A fitted model's guesses for materials that may not exist (not calculations)

Calculations on amorphous 65SiO₂-35SnO₂ (mol%) with ML-r²SCAN+rVV10 (remark: a learned potential made the glass) yield a ΔE_f of -2.48 eV atom⁻¹.
With ML-r²SCAN+rVV10, we obtain for amorphous 54.5SiO₂-40.8BaO-4.7Ga₂O₃ (mol%) (remark: a learned potential made the glass) a ΔE_f of -3.07 eV atom⁻¹.
Calculations on amorphous Si76Ni14Al10 oxide with ML-r²SCAN+rVV10 (remark: a learned potential made the glass) yield a ΔE_f of -2.88 eV atom⁻¹.
With ML-r²SCAN+rVV10, we obtain for amorphous Zn66Ga24S10 oxide (remark: a learned potential made the glass) a ΔE_f of -1.79 eV atom⁻¹.
With ML-r²SCAN+rVV10, we obtain for amorphous As₂₈Sb₂₉In₁₅Ge₂₈ (remark: a learned potential made the glass) a ΔE_f of 0.02 eV atom⁻¹.
Calculations on amorphous Si47Al30Ni23 oxide with ML-r²SCAN+rVV10 (remark: a learned potential made the glass) yield a ΔE_f of -2.82 eV atom⁻¹.
Calculations on amorphous La66Al27Hf7 oxide with ML-r²SCAN+rVV10 (remark: a learned potential made the glass) yield a ΔE_f of -3.61 eV atom⁻¹.
With ML-r²SCAN+rVV10, we obtain for amorphous 80.2TiO₂-19.8B₂O₃ (mol%) (remark: a learned potential made the glass) a ΔE_f of -3.03 eV atom⁻¹.
Calculations on amorphous 74SiO₂-26WO₃ (mol%) with ML-r²SCAN+rVV10 (remark: a learned potential made the glass) yield a ΔE_f of -2.70 eV atom⁻¹.
Calculations on amorphous Si₀.₇₁Zr₀.₂B₀.₀₉O₀.₈₉₇N₀.₇₀₅ with ML-r²SCAN+rVV10 (remark: a learned potential made the glass) yield a ΔE_f of -2.14 eV atom⁻¹.
With ML-r²SCAN+rVV10, we obtain for amorphous Ga₁₄Te₅₁In₃₅ (remark: a learned potential made the glass) a ΔE_f of -0.33 eV atom⁻¹.
Calculations on amorphous B₅₇H₄₃ (mass density 2.788 g cm⁻³) with ML-r²SCAN+rVV10 (remark: a learned potential made the glass) yield a ΔE_f of 0.21 eV atom⁻¹.
With ML-r²SCAN+rVV10, we obtain for amorphous Sn43Zr30In27 oxide (remark: a learned potential made the glass) a ΔE_f of -2.35 eV atom⁻¹.
With ML-r²SCAN+rVV10, we obtain for amorphous Si₀.₄₉B₀.₂₆Al₀.₂₅O₁.₃₈N₀.₂₄₃ (remark: a learned potential made the glass) a ΔE_f of -2.58 eV atom⁻¹.
With ML-r²SCAN+rVV10, we obtain for amorphous 90.7ZrO₂-9.3Ta₂O₅ (mol%) (remark: a learned potential made the glass) a ΔE_f of -3.55 eV atom⁻¹.
Calculations on amorphous 50SiO₂-43.6TiO₂-6.4Al₂O₃ (mol%) with ML-r²SCAN+rVV10 (remark: a learned potential made the glass) yield a ΔE_f of -3.09 eV atom⁻¹.
Calculations on amorphous Zn66Sn17In17 oxide with ML-r²SCAN+rVV10 (remark: a learned potential made the glass) yield a ΔE_f of -1.64 eV atom⁻¹.
Calculations on amorphous Ge₄₁S₃₃Te₂₆ with ML-r²SCAN+rVV10 (remark: a learned potential made the glass) yield a ΔE_f of -0.09 eV atom⁻¹.
With ML-r²SCAN+rVV10, we obtain for amorphous Si₀.₆₃Zr₀.₂₈La₀.₀₉O₁.₄₂₂N₀.₃₅₅ (remark: a learned potential made the glass) a ΔE_f of -2.80 eV atom⁻¹.
With ML-r²SCAN+rVV10, we obtain for amorphous Hf₅₆N₄₄ (mass density 2.644 g cm⁻³) (remark: a learned potential made the glass) a ΔE_f of -1.47 eV atom⁻¹.
Calculations on amorphous Ga56N31C13 at 2.411 g/cm³ with ML-r²SCAN+rVV10 (remark: a learned potential made the glass) yield a ΔE_f of -0.18 eV atom⁻¹.
With ML-r²SCAN+rVV10, we obtain for amorphous 54SnO₂-40TeO₂-6ZnO (mol%) (remark: a learned potential made the glass) a ΔE_f of -1.51 eV atom⁻¹.
Calculations on amorphous Sn₅₇S₄₃ with ML-r²SCAN+rVV10 (remark: a learned potential made the glass) yield a ΔE_f of -0.22 eV atom⁻¹.
Calculations on amorphous Ti₂₀Te₈₀ with ML-r²SCAN+rVV10 (remark: a learned potential made the glass) yield a ΔE_f of -0.20 eV atom⁻¹.
Calculations on amorphous B₀.₇₈Si₀.₂₂O₀.₆₄₄N₀.₆₄₄ with ML-r²SCAN+rVV10 (remark: a learned potential made the glass) yield a ΔE_f of -1.72 eV atom⁻¹.
With ML-r²SCAN+rVV10, we obtain for amorphous 48.1P₂O₅-51.9SiO₂ (mol%) (remark: a learned potential made the glass) a ΔE_f of -2.47 eV atom⁻¹.
With ML-r²SCAN+rVV10, we obtain for amorphous 91.9SiO₂-8.1La₂O₃ (mol%) (remark: a learned potential made the glass) a ΔE_f of -3.09 eV atom⁻¹.
With ML-r²SCAN, we obtain for amorphous Co₆₃Na₂₃Nb₁₄ (remark: a learned potential made the glass) a ΔE_f of 0.27 eV atom⁻¹.
Calculations on amorphous Zn81S11Ta8 oxide with ML-r²SCAN+rVV10 (remark: a learned potential made the glass) yield a ΔE_f of -1.88 eV atom⁻¹.
Calculations on amorphous B₅₆N₄₄ (mass density 2.857 g cm⁻³) with ML-r²SCAN+rVV10 (remark: a learned potential made the glass) yield a ΔE_f of -0.77 eV atom⁻¹.
With ML-r²SCAN+rVV10, we obtain for amorphous 63.2HfO₂-21.8SrO-8.6Al₂O₃-6.3B₂O₃ (mol%) (remark: a learned potential made the glass) a ΔE_f of -3.49 eV atom⁻¹.
With ML-r²SCAN+rVV10, we obtain for amorphous 29.9Al₂O₃-46.8HfO₂-23.4SiO₂ (mol%) (remark: a learned potential made the glass) a ΔE_f of -3.35 eV atom⁻¹.